# Estimates from a network trained on simulations for real and hypothetical materials (not calculations)

Ga4C3 (R-3m), Ni on Ga's site, in the growth that favours it most / ML-r²SCAN with HSE06 band edges (remark: further charges may be stable) / formation energy with the Fermi level at midgap: 2.49 eV
glassy Pb17.2Ta10.4Si9.7O62.7 / ML-r²SCAN with HSE06's shift (remark: a learned potential made the glass; this method failed a lab check) / estimated Tauc optical gap: 4.06 eV
SO3 (P1) / ML-r²SCAN and r²SCAN+rVV10 / optical permittivity ε_opt: 2.35
RbPbTiTaS6 (P2_1/m), at 300 K / ML-r²SCAN+rVV10 / isotopically pure lattice thermal conductivity: 0.99 W m⁻¹ K⁻¹
SrMnOSe (P2_1/m) / ML-r²SCAN and HSE06 / optical permittivity ε_opt: 4.32
amorphous In38Mg23Si20Sn19 oxide / ML-r²SCAN+rVV10 (remark: a learned potential made the glass) / formation energy: -2.26 eV per atom
P-4m2 Ga2AsP(100) [zincblende (110)] on P-4m2 InGaAs2(100) [zincblende (110)] / ML-r²SCAN+rVV10 (remark: this method failed a lab check) / work of separation: 1.60 J m⁻²
Pu3(SeO3)4S (P6_3mc), at 300 K / ML-r2SCAN meta-GGA / isotopically pure lattice thermal conductivity: 1.45 W m⁻¹ K⁻¹
Cu(ClO3)2 (P21/m), (001) surface, from the bulk band edges / ML-r²SCAN+rVV10 / IP: 7.47 eV
Mn2Co4NiTe7Se4 (P21/m) / ML-HSE06 hybrid DFT / estimated E_g: 0.00 eV
Zn3P2O8 (Cmce), Zn vacancy (Va_Zn) diffusion, ion charge: 2, path: the easiest / ML-r²SCAN on a learned potential's paths / E_mig: 0.71 eV
In5Ga5Bi intermetallic (P-6m2) / ML-PBEsol with spin–orbit coupling / electrical resistivity at 300 K: 31.3 uOhm cm
trigonal ZrW2O8 / ML-r2SCAN meta-GGA / static dielectric constant κ: 10.8
Gd2TiO5 (gadolinium titanium oxide) (C2/c) / ML-HSE06, on the structure from r²SCAN+U / optical permittivity ε_opt: 4.01
InWN3 (indium tungsten nitride) (R-3m) / ML-r2SCAN meta-GGA / m_h: 1.36 mₑ
Fm-3m CaSe(100) on I-42d AgAlTe2(101) / ML-r²SCAN+rVV10 (remark: this method failed a lab check) / work of separation: 0.37 J m⁻²
V (Im-3m), dilute Mn solute / ML-r2SCAN meta-GGA / ΔH_sol (elemental solute reference): -0.34 eV
MgS1−xSex (x = 0.0625)/In0.625Ga0.375As0.25P0.75 heterojunction grown on Si(001) / ML-HSE06 with spin–orbit coupling (remark: this method failed a lab check) / band offset VBM(MgS0.9375Se0.0625) − VBM(In0.625Ga0.375As0.25P0.75): -2.17 eV
Ag3SnTe3AsS6 (P2/m) / ML-r²SCAN+rVV10 (remark: without LO-TO splitting) / top zone-centre optical mode: 303 1/cm
amorphous Ta53As47 oxynitride with 37% N / ML-r2SCAN meta-GGA (remark: a learned potential made the glass) / estimated bandgap energy with band tails included: 2.34 eV
Si0.7Dy0.3O1.13N0.48 on top of Ge / ML-r²SCAN with hybrid band edges (remark: a learned potential made the glass; this method failed a lab check; 4f levels left out) / electron barrier height: 3.19 eV
Ta3NbAgBi4S15 (P4/mmm) / ML-r²SCAN+rVV10 / plasma energy: 1.71 eV
BaTiTeO6 (P312), F_O / ML-DD-RSH-CAM (remark: further charges may be stable) / E(0/1+) - E_VBM: 4.72 eV
Sr4PdCd intermetallic (F-43m) / ML-r²SCAN, from the Fermi surface / average plasma frequency: 1.80 eV
Al2RuO5 (aluminum ruthenium oxide) (C2/m), at 300 K / ML-r2SCAN meta-GGA / isotopically pure lattice thermal conductivity: 23.0 W m⁻¹ K⁻¹
TiSnSe3 (titanium tin selenide) (Pnma), (101) slab, from the bulk band edges / ML-HSE06 hybrid DFT / IP: 4.81 eV
melt-quenched amorphous CoLaSiP (atomic ratio Co:La:Si:P = 65:13:10:12) / ML-r2SCAN meta-GGA (remark: a learned potential made the glass; the modulus is about 15% above a fully relaxed glass's) / Young modulus: 111 GPa
Ca2Ga3Si (calcium gallium silicide) (Cm) / ML-r2SCAN meta-GGA / plasma energy: 3.67 eV
glassy AsTeSe (atomic ratio As:Te:Se = 12:9:79) / ML-r²SCAN+rVV10 (remark: a learned potential made the glass) / formation energy: 0.07 eV per atom
VCoGePt (Pmmm) / ML-r2SCAN meta-GGA / formation energy: -0.30 eV per atom
InNiZrS3 (Cmcm) / ML-HSE06 hybrid DFT / estimated E_g: 0.14 eV
ZnNi6Sn2 intermetallic (Pmm2), Ni vacancy (Va_Ni) diffusion, path: the easiest / ML-r²SCAN on a learned potential's paths / E_mig: 0.91 eV